## amorphous 78.1Al2O3–12.4Ta2O5–9.5HfO2 (mol%)
ML-r2SCAN+rVV10 results
remark: a learned potential made the glass
modulus of elasticity: 153 GPa

## AuInHfO5 (P21/c, #14)
ML-HSE06 hybrid DFT results
electronic dielectric constant: 4.58

## V2TiPt9 (P4/mmm, #123)
ML-r2SCAN meta-GGA results
E_form: -0.66 eV/atom

## kozyrevskite (Cu4O(AsO4)2), absolute temperature 300 K
ML-r2SCAN meta-GGA results
isotopically pure κ_ph: 1.90 W/(m K)

## ZnSbBO5 (C2/c)
an ML model of an optimally tuned hybrid with spin-orbit coupling results
predicted VBM–CBM gap: 5.38 eV

## P63/mmc PdTe(10-10) on C2/c ZnSiO3(010)
ML-r2SCAN+rVV10 with HSE06 band edges results
remark: this method failed a lab check
E_c − E_F at the interface: 2.53 eV

## CsRb3PaAs3 (P-3m1)
ML-r2SCAN meta-GGA results
E_form: -0.75 eV/atom

## N3H (Cc, #9), (110) slab, from the bulk band edges
ML-HSE06 hybrid DFT results
ionisation energy: 7.63 eV